Machine-learning estimates for real and hypothetical materials:

With an ML model of a learned potential, we obtain for melt-quenched amorphous Ge–Si–Sb–S (16 at.% Ge, 12 at.% Si, 28 at.% Sb and 44 at.% S) a density ρ of 3.64 g/cm^3.

Calculations on In6Ga7SbP14 (R3) with ML-r2SCAN yield a bulk modulus of 72 GPa.

Calculations on magnesium zinc oxide (Mg7Zn5O12) (#123) with ML-PBEsol yield a static dielectric constant ε0 of 14.7.

Calculations on melt-quenched amorphous silicon titanium aluminum oxide (Ti/(Si+Ti+Al) = 0.29, Al/(Si+Ti+Al) = 0.24) with ML-r2SCAN (remark: a learned potential made the glass) yield a formation energy of -2.99 eV/atom.